Output of a DFT surrogate for real and hypothetical materials (not simulated directly).

When Si4Te5Se3 in I-4 is calculated with ML-r²SCAN+rVV10, the average lattice thermal conductivity κL at 300 K without isotope scattering (Boltzmann transport equation, r2SCAN) is 0.75 W/(m·K). We ran ML-r2SCAN meta-GGA on Mg2MoO5 in P21/m (at 300 K) and found that its isotopically pure lattice thermal conductivity is 3.4 W/(m·K). When ZnCd2Te3W3Se6 in Cc is calculated with ML-r²SCAN+rVV10, the average lattice thermal conductivity κL at 300 K without isotope scattering (Boltzmann transport equation, r2SCAN) is 4.3 W/(m·K). When zinc selenide (ZnSe2) in Pa-3 is calculated with ML-r2SCAN meta-GGA, the average lattice thermal conductivity κL at 300 K without isotope scattering (Boltzmann transport equation, r2SCAN) is 1.49 W/(m·K). When TiHfSi2Se8 in P21/c is calculated with ML-r²SCAN+D4, the average lattice thermal conductivity κL at 300 K without isotope scattering (Boltzmann transport equation, r2SCAN) is 2.17 W/(m·K). When silver chromium selenide (AgCrSe2) in R-3m is calculated with ML-r2SCAN meta-GGA, the average lattice thermal conductivity κL at 300 K without isotope scattering (Boltzmann transport equation, r2SCAN) is 2.96 W/(m·K). When AlAgO2 in R-3m is calculated with ML-r2SCAN meta-GGA, the average lattice thermal conductivity κL at 300 K without isotope scattering (Boltzmann transport equation, r2SCAN) is 43 W/(m·K). We ran ML-r2SCAN meta-GGA on CsTl3CdTcF11 in Immm (at 300 K) and found that its isotopically pure lattice thermal conductivity is 0.51 W/(m·K). When xenotime TmPO4 (calculated at 300 K) is calculated with ML-r2SCAN meta-GGA, the isotopically pure lattice thermal conductivity is 16.8 W/(m·K). We ran ML-r2SCAN meta-GGA on Sm4Sr3B2O12 in I-4m2 and found that its average lattice thermal conductivity κL at 300 K without isotope scattering (Boltzmann transport equation, r2SCAN) is 1.78 W/(m·K). We ran ML-r2SCAN meta-GGA on Si3P5 in C2/m (temperature: 300) and found that its average lattice thermal conductivity κL at 300 K without isotope scattering (Boltzmann transport equation, r2SCAN) is 33 W/(m·K). We ran ML-r²SCAN+U on protactinium molybdenum oxide (PaMo3O10) in P6mm (calculated at 300 K) and found that its isotopically pure lattice thermal conductivity is 4.9 W/(m·K).